Estimates for ideal, clean interfaces

{"compound": "β-W(110) grown on gallium fluoride (10-14)", "method": "ML-estimated r²SCAN+rVV10", "remark": "this method failed a lab check: work of separation", "separation work [J/m^2]": 2.1}
{"compound": "rhodium(111) grown on iridium oxide (110)", "method": "ML-estimated r²SCAN+rVV10", "separation work [J/m^2]": 2.5}
{"compound": "Pd₃Sn(111) grown on silver cobalt oxide (0001)", "method": "ML-estimated r²SCAN+rVV10", "remark": "this method failed a lab check: work of separation", "separation work [J/m^2]": 2.4}
{"compound": "SrMg₂As₂(10-11) grown on strontium nitride iodide (0001)", "method": "ML-estimated r²SCAN+rVV10", "separation work [J/m^2]": 0.2}
{"compound": "Co(0001) on Ta2Si(112) (CuAl2 structure)", "method": "ML-estimated r²SCAN+rVV10", "remark": "this method has passed no lab check, and failed one on pairs that react", "ideal work of separation (W_sep) [J/m^2]": 4.4}
{"compound": "iron platinum (001) grown on SrAgP(10-10)", "method": "ML-estimated r²SCAN+rVV10", "remark": "this method failed a lab check: work of separation", "separation work [J/m^2]": 2.3}
{"compound": "rock salt-structured niobium nitride (110)/lanthanum(111) interface", "method": "ML-estimated r²SCAN+rVV10", "remark": "this method has passed no lab check, and failed one on pairs that react", "ideal work of separation (W_sep) [J/m^2]": 3.3}
{"compound": "Ta₂Ni(101) grown on barium hydride (100)", "method": "ML-estimated r²SCAN+rVV10", "remark": "this method failed a lab check: work of separation", "separation work [J/m^2]": 1.9}
{"compound": "tantalum arsenide (001) grown on hexagonal cadmium sulfide (11-20)", "method": "ML-estimated r²SCAN+rVV10", "remark": "this method failed a lab check: work of separation", "separation work [J/m^2]": 2}
{"compound": "pentatitanium trisilicide (10-10) grown on Hf₃Te₂(001)", "method": "ML-estimated r²SCAN+rVV10", "separation work [J/m^2]": 1.8}
{"compound": "niobium diboride (10-11) grown on trigonal lanthanum oxide (01-11)", "method": "ML-estimated r²SCAN+rVV10", "remark": "this method failed a lab check: work of separation", "separation work [J/m^2]": 1.2}
{"compound": "copper aluminum diselenide (101) grown on thorium dioxide (111)", "method": "ML-estimated r²SCAN+rVV10", "separation work [J/m^2]": 0.7}
{"compound": "Ir₂Si(001) grown on lithium hydride (100)", "method": "ML-estimated r²SCAN+rVV10", "remark": "this method failed a lab check: work of separation", "separation work [J/m^2]": 1.4}
{"compound": "molybdenum diboride (10-11) grown on lead(110)", "method": "ML-estimated r²SCAN+rVV10", "separation work [J/m^2]": 2.2}
{"compound": "Co(0001) on Sc-ended ScB2(0001) (aluminium diboride structure)", "method": "ML-estimated r²SCAN+rVV10", "remark": "this method has passed no lab check, and failed one on pairs that react", "ideal work of separation (W_sep) [J/m^2]": 4}
{"compound": "ζ-Fe2N-structured ditungsten carbide (101)/titanium nitride (001) interface", "method": "ML-estimated r²SCAN+rVV10", "remark": "this method has passed no lab check, and failed one on pairs that react", "ideal work of separation (W_sep) [J/m^2]": 3.1}
{"compound": "potassium iodide (100) grown on titanium trisulfide (001)", "method": "ML-estimated r²SCAN+rVV10", "separation work [J/m^2]": 0.2}
{"compound": "P63/mmc Mg(10-10) on Fd-3m YRh2(111)", "method": "ML-estimated r²SCAN+rVV10", "separation work [J/m^2]": 2.5}
{"compound": "R-3m KErTe2(10-14) on F-43m BN(110)", "method": "ML-estimated r²SCAN+rVV10", "separation work [J/m^2]": 0.4}
{"compound": "I4/mmm Ba3In2O6(001) on Fd-3m ZnGa2O4(100)", "method": "ML-estimated r²SCAN+rVV10", "separation work [J/m^2]": 1.5}
{"compound": "iron monostannide (10-10) grown on potassium selenide (111)", "method": "ML-estimated r²SCAN+rVV10", "remark": "this method failed a lab check: work of separation", "separation work [J/m^2]": 0.6}
{"compound": "Cu₂HgSiSe₄(010) grown on thallium indium diselenide (100)", "method": "ML-estimated r²SCAN+rVV10", "separation work [J/m^2]": 0.3}
{"compound": "ScNi₂(111) grown on magnesium(0001)", "method": "ML-estimated r²SCAN+rVV10", "separation work [J/m^2]": 2.7}
{"compound": "CoPt(101) grown on HfMo₂(111)", "method": "ML-estimated r²SCAN+rVV10", "separation work [J/m^2]": 5}
{"compound": "magnesium diboride (10-11) grown on Nb₃Au(110)", "method": "ML-estimated r²SCAN+rVV10", "separation work [J/m^2]": 4.1}
{"compound": "Nb₂B₃(010) grown on nickel arsenide (10-11)", "method": "ML-estimated r²SCAN+rVV10", "separation work [J/m^2]": 4.1}
{"compound": "X1 oxyorthosilicate-structured lanthanum oxyorthosilicate (100)/niobium(110) interface", "method": "ML-estimated r²SCAN+rVV10", "remark": "this method failed a lab check: a work of adhesion's change between two substrates", "ideal work of separation (W_sep) [J/m^2]": 1.5}
{"compound": "Fm-3m LaMg3(100) on Cmcm Y3Ge4(001)", "method": "ML-estimated r²SCAN+rVV10", "separation work [J/m^2]": 2.1}
{"compound": "NbAu₂(11-20) grown on cadmium(0001)", "method": "ML-estimated r²SCAN+rVV10", "separation work [J/m^2]": 2.3}
{"compound": "P63/mmc Ta3AlC2(0001) on Fdd2 PtF4(010)", "method": "ML-estimated r²SCAN+rVV10", "remark": "this method failed a lab check: work of separation", "separation work [J/m^2]": 5.8}
{"compound": "Fm-3m PbS(110) on Fm-3m NaBr(110)", "method": "ML-estimated r²SCAN+rVV10", "separation work [J/m^2]": 0.7}
{"compound": "P-6m2 MoP(10-10) on Fm-3m PaN(100)", "method": "ML-estimated r²SCAN+rVV10", "separation work [J/m^2]": 3}